* PbCuThK4O6 (P2/m): ML-r²SCAN r2SCAN gap without SOC 1.6 eV
* Cs-K-Zn-Sn compound CsK3Zn2Sn2 (Pm): ML-r²SCAN r2SCAN gap without SOC 0.6 eV
* PKU-5 (Al4B6O15): ML-r²SCAN r2SCAN gap without SOC 6.7 eV
* copper yttrium selenide (CuYSe2) (C2/m): ML-r²SCAN r2SCAN gap without SOC 1.3 eV
* scandium sesquisulfide (Sc2S3) (R-3c): ML-r²SCAN r2SCAN gap without SOC 2.0 eV
* ZnMgGe2P4 (I-4): ML-r²SCAN r2SCAN gap without SOC 1.5 eV
* Ba2PdH6 (Cmce): ML-r²SCAN r2SCAN gap without SOC 1.9 eV
* GaCa10H17N7O (P1): ML-r²SCAN r2SCAN gap without SOC 2.1 eV
* rubidium barium strontium telluride (Rb2BaSr2Te4) (I4/mmm): ML-r²SCAN r2SCAN gap without SOC 2.2 eV
* Mg3Sr4Ba2Se3S6 (Pnma): ML-r²SCAN r2SCAN gap without SOC 2.8 eV
* Sn4SSe3 (R3m): ML-r²SCAN r2SCAN gap without SOC 0.2 eV
* cesium thallium tin chloride (CsTl2Sn2Cl7) (Imm2): ML-r²SCAN r2SCAN gap without SOC 2.2 eV
* magnesium mercury beryllium selenide (Mg2HgBeSe4) (I-42m): ML-r²SCAN r2SCAN gap without SOC 1.9 eV
* barium vanadium bismuth oxide (BaVBi2O6) (P2_1): ML-r²SCAN r2SCAN gap without SOC 1.1 eV
* Ag2Li2PbSe4 (Cc): ML-r²SCAN r2SCAN gap without SOC 0.2 eV
* NaTlB2Br8 (R-3): ML-r²SCAN r2SCAN gap without SOC 4.8 eV